1. melt-quenched amorphous 55GeO2·45SrO: ML-r2SCAN+rVV10 (remark: a learned potential made the glass) volumetric mass density 4.49 g/cm^3